Estimates from a network trained on simulations for possibly hypothetical materials:

| formula | space group | system | functional | result |
|---|---|---|---|---|
| MgZn4 (210) | Pnma, orthorhombic | - | ML-RPBE | adsorption energy of O by RPBE -0.5 eV |
| CuZn2AlSe4 (100) | I-42m, tetragonal | - | ML-RPBE | adsorption energy of H by RPBE 0.4 eV |
| CaIrGe (101) | Pnma, orthorhombic | - | ML-RPBE | adsorption energy of C by RPBE 2.4 eV |
| Ca2Zr3O8 (100) | C2/m, monoclinic | - | an ML model of the study of adsorption in HSE06+D4 (starting from r²SCAN's structures) | adsorption energy of CO by HSE06+D4 -0.3 eV |
| Hf2AlGe3 (001) | Amm2, orthorhombic | - | ML-DFT (r2SCAN) | adsorption energy of H by r2SCAN 0.1 eV |
| ThNi2Al3 (21-31) | P6/mmm, hexagonal | - | ML-RPBE | adsorption energy of H by RPBE -0.6 eV |
| La2Rh3C2 (100) | C2/m, monoclinic | - | ML-RPBE | adsorption energy of N by RPBE -0.7 eV |
| Ca2NiAg (001) | Amm2, orthorhombic | - | ML-RPBE | adsorption energy of H by RPBE -0.5 eV |
| Os3Se8 | R-3 | (10-11) surface | ML-DFT (r2SCAN) | adsorption energy of H by r2SCAN -0.5 eV |
| Lu2Au2Sn (110) | P4/mbm, tetragonal | - | an ML model of the study of adsorption in HSE06+D4 (starting from r²SCAN's structures) | adsorption energy of CO by HSE06+D4 -1.3 eV |
| ScIn3 (111) | Pm-3m, cubic | - | an ML model of the study of adsorption in HSE06 (starting from r²SCAN's structures) | adsorption energy of COOH by HSE06 -1.0 eV |
| MgRhCuZnSb2 (11-1) | Cc, monoclinic | - | ML-RPBE | adsorption energy of H by RPBE -0.2 eV |
| Ca2Ag2Sb | C2/c | (111) surface | an ML model of the study of adsorption in HSE06+D4 (starting from r²SCAN's structures) | adsorption energy of S by HSE06+D4 -2.3 eV |
| Ni3Se (112) | Cmcm, orthorhombic | - | an ML model of the study of adsorption in HSE06+D4 (starting from r²SCAN's structures) | adsorption energy of H2O by HSE06+D4 -0.5 eV |
| ScMgRhPt (110) | F-43m, cubic | - | ML-RPBE | adsorption energy of OH by RPBE -1.2 eV |
| ScMnFe (011) | Imma, orthorhombic | - | an ML model of the study of adsorption in HSE06+D4 (starting from r²SCAN's structures) | adsorption energy of H by HSE06+D4 -1.0 eV |